ML-r2SCAN+rVV10 predicts that a-Ge64Se11S25 (at.%) (remark: a learned potential made the glass) has an average coordination number Z of 3.2. ML-DFT (r2SCAN) gives triclinic Sr3LiNi2AuIn2 (P1, triclinic) an elastic tensor component C44 of 23.0 GPa.